Crystal & Symmetry & Theory & Birefringence at 589 nm \\
\hline
LiHfSbS4 & Imma & ML-r²SCAN shifted to the HSE06 gap & 0.4 \\
Zr₃O₇Sr & No. 62 & ML-r²SCAN shifted to the HSE06 gap & 0.04 \\
CaLa4Mo2O12 & C2/m & ML-r²SCAN+U shifted to the HSE06 gap & 0.13 \\
C₂H₈BiSiSeS₄ & No. 4 & ML-r²SCAN shifted to the HSE06 gap + SOC & 0.16 \\
In₂CsBr₃ & No. 63 & ML-r²SCAN+rVV10 shifted to the HSE06 gap & 0.4 \\
HfH₂Cl₆ & No. 15 & ML-r²SCAN+rVV10 shifted to the HSE06 gap & 0.09 \\
zircon-type terbium(III) arsenate & - & ML-r²SCAN shifted to the HSE06 gap & 0.10 \\
AgGe2AsS6 & C2/c & ML-r²SCAN+rVV10 shifted to the HSE06 gap & 0.3 \\
CrMnAsO₆ & No. 102 & ML-r²SCAN+U shifted to the HSE06 gap & 0.16 \\
V₂In₄O₉ & No. 165 & ML-r²SCAN+U & 0.12 \\
FeSb₃As₄O₁₆ & No. 2 & ML-r²SCAN+U shifted to the HSE06 gap & 0.12 \\
Sr2Ba3Sb4 & P21/c & ML-r²SCAN+rVV10 shifted to the HSE06 gap & 0.4 \\
VZrMg₃₀O₃₂ & No. 123 & ML-r²SCAN+U shifted to the HSE06 gap & 0.008 \\
NO₄SBr & No. 14 & ML-r²SCAN+rVV10 shifted to the HSE06 gap & 0.5 \\
Hf₂GeSb₂PbO₁₂ & No. 2 & ML-r²SCAN+U shifted to the HSE06 gap & 0.03 \\
AlCd₃As₃ & No. 62 & ML-r²SCAN shifted to the HSE06 gap & 0.4 \\